Rough figures, taken from calculations and perturbed at random.

Note that the approximate r²SCAN E_seg (from bulk Si) for interstitial O at the GaP/Si(001) interface (impurity sheet density 0.84×10¹⁴ cm⁻²) is about -0.10 eV.
The predicted segregation energy from bulk Si0.5Ge0.5 for interstitial H at the Si0.5Ge0.5/Ge(001) interface (impurity sheet density 0.78×10¹⁴ cm⁻²) (remark: the alloy is an ordered stand-in), using approximate r²SCAN, is -0.06 eV.
For a system consisting of Ge in place of Ga or In at the interface of In0.5Ga0.5As on InP(001) (1.43×10¹⁴ per cm²), the approximate HSE06 segregation energy from bulk InP is -0.24 eV.
System: N in place of As or P at the interface of In0.5Ga0.5As on InP(001) (0.72×10¹⁴ per cm²); functional: approximate r²SCAN; segregation energy from bulk In0.5Ga0.5As: -0.10 eV.
This section concerns P in place of As at the interface of In0.5Al0.5As on In0.5Ga0.5As(001) (1.44×10¹⁴ per cm²), whose segregation energy from bulk In0.5Ga0.5As in approximate HSE06 is about 0.0 eV.
Estimated segregation energy from bulk GaAs for Bi replacing As at the interface between In0.25Ga0.75As and the GaAs(001) substrate (impurity sheet density 0.78×10¹⁴ cm⁻²) (approximate r²SCAN): -0.04 eV.
The short answer is that the approximate r²SCAN E_seg (from bulk Ge) for Ge on (001) Si with P substitution for either Ge or Si at the interface (impurity sheet density 1.69×10¹⁴ cm⁻²) is -0.26 eV.
At the approximate r²SCAN level, the segregation energy from bulk Al0.5Ga0.5As for Sc substituting for Al or Ga at the Al0.5Ga0.5As/GaAs(001) interface (impurity sheet density 1.56×10¹⁴ cm⁻²) is about 0.1 eV.
The approximate r²SCAN number for the segregation energy from bulk In0.5Al0.5As of Sb replacing As at the interface between In0.5Al0.5As and the In0.5Ga0.5As(001) substrate (impurity sheet density 0.72×10¹⁴ cm⁻²) is about -0.10 eV.
The segregation energy from bulk Si0.5Ge0.5 that approximate HSE06 assigns to Si0.5Ge0.5 on Ge(001) with a substitutional C impurity (Ge or Si site) at the interface (impurity sheet density 1.55×10¹⁴ cm⁻²) (remark: the alloy is an ordered stand-in) is 0.0 eV.
The approximate r²SCAN number for the E_seg (from bulk Ge) of Ge on (111) Si with Sb substitution for either Ge or Si at the interface (impurity sheet density 1.95×10¹⁴ cm⁻²) is -0.2 eV.
